Q: What does ML-r2SCAN0 give for monoclinic Ca(BrO3)2·H2O (P21/c) (remark: without LO-TO splitting)?
A: The top zone-centre optical mode is 3775 1/cm.

Task: estimate the ML-r2SCAN+rVV10 result for Ca2C2O2N8·4H2O (P-1) (remark: without LO-TO splitting).
Answer: top zone-centre optical mode 3775 1/cm